Estimates, from a fitted model

Columns: ML-estimated linear thermal expansion coefficient [10⁻⁶/K]; ML-estimated fusion temperature [K]; ML-estimated formation enthalpy [eV/atom]; ML-estimated thermal conductivity [W/(m K)]; ML-estimated elastic modulus [GPa]
FeCa2F6 = 15 1300 -3.61 2.40 86
Re2Sm2O7 = 6.8 2100 -2.69 3.07 211
Pb0.8Cd0.2Te = 21 1100 -0.37 0.88 55
KTa0.57Nb0.43O3 = 7.5 2000 -2.88 7.8 258
OSi2V2 = 10 1900 -1.12 9.2 226
FeZr2KO6 = 7.6 1900 -2.97 3.73 164
Hf2SBi = 10 1900 -1.01 10.5 125
Ni13As2 = 13 1400 -0.15 25.2 187
AlCuS4Sr2 = 13 1500 -1.72 1.16 76
DyP12Rh4 = 7.5 1600 -0.71 6.8 226
LiGdW2O8 (No. 15) = 11 1500 -2.69 3.03 107
HoFe10Nb2 = 11 1600 -0.10 11.5 201
AlHSe2 = 12 770 -0.67 4.03 37.0
Co2GeS4 = 13 1300 -0.52 2.74 110
SiCe0.98La0.02F6.5 = 14 1000 -3.92 2.03 74
KSbCF7 = 32 430 -2.29 0.78 16.9
Mn2Sb0.9Bi0.1 = 27 1200 -0.10 3.71 62
Ca0.05Mg0.95B2 = 6.9 2000 -0.25 94 267
Fe0.3Rh1.7 = 9 1900 -0.03 61 334
YNd = 12 1400 -0.06 11.7 47.8
In2.01SiH0.76O4.43F1.24 = 9 1500 -2.33 2.98 126
rubidium copper trifluoride = 20 1100 -2.39 2.03 69
SnAl4O7 = 4.3 1700 -3.06 4.26 111
V2DyNa3O8 = 15 1400 -2.69 2.60 82